PbVS₂(0001) surface (#194) by ML-r²SCAN → surface energy per unit area 0.36 J/m²
ordered Zn₁.₅Hg₀.₅S₅(12-32) surface (#164) by ML-PBEsol → surface energy per unit area 0.25 J/m²